ML-r2SCAN, quasi-harmonic to first order gives Sr2RhZn3 in Cm a r2SCAN-calculated average linear thermal expansivity at room temperature of 18 ppm/°C.

ML-r2SCAN+rVV10 with HSE06 band edges gives the Cu2HgSiTe4 (001) [I-42m]/ScPdSb (100) [F-43m] interface, fit 3 a VBO (Cu2HgSiTe4 relative to ScPdSb) of -0.8 eV.

ML-r2SCAN+rVV10 gives C12H13Mo3O5 in P-1 an electron band mass of 11 m0.

ML-DFT-r2SCAN predicts that Al7Au2 in R-3m has an estimated band gap of 0.0 eV.

ML-DFT-r2SCAN predicts that LaY3Fe12Si8 in Amm2 has a formation enthalpy of -0.4 eV atom⁻¹.

ML-DFT-r2SCAN predicts that Mn2Cu in P-1 has a resistivity ρ at 300 K of 39 μΩ cm.

ML-DFT-r2SCAN predicts that SrGaAsO in P63mc has a bulk modulus of 65 GPa.

ML-G0W0 with spin-orbit coupling gives Be9Pd2Se8S3 in P21 an estimated band gap of 1.9 eV.